Estimates, from a fitted model

For each compound: ML-estimated static dielectric constant; ML-estimated point of fusion [K]; ML-estimated formation enthalpy per atom [eV/atom]; ML-estimated band gap energy [eV]
CaPt<sub>0.25</sub>Sn<sub>0.75</sub>O<sub>3</sub> is 15.0 2005 -2.4 2.99
Ca2ZnY3As5 is 19.0 1832 -1.4 0.92
Ca<sub>2</sub>Mn<sub>0.92</sub>Cr<sub>0.08</sub>Si<sub>2</sub>O<sub>7</sub> is 10.4 1663 -3.1 4.61
Na3In3N4 is 14.2 1276 -0.19 1.37
Zr0.97Y0.03O1.943 is 26.1 2679 -3.8 5.47
CaSiZrO<sub>5</sub> is 19.0 1988 -3.5 5.95
Ba2Gd0.15Ho0.85NbCe0.018O6.04 (Fm-3m) is 41.6 2577 -3.4 3.93
La<sub>2</sub>CoGeO<sub>6</sub> is 20.7 1921 -2.8 2.21